{"compound": "orthorhombic CaNiGa4", "space_group": "Cmcm", "method": "ML-DFT (r2SCAN)", "bulk elastic modulus [GPa]": 78}
{"compound": "tetragonal Ba5Rh2Cu", "space_group": "I4/mcm", "method": "ML-DFT (r2SCAN)", "bulk elastic modulus [GPa]": 23.0}
{"compound": "rhombohedral Ac2In2N", "space_group": "R-3m", "method": "ML-r²SCAN+rVV10", "bulk elastic modulus [GPa]": 56}
{"compound": "Sc2Cu3", "space_group": "Cmcm", "method": "ML-DFT (r2SCAN)", "bulk elastic modulus [GPa]": 96}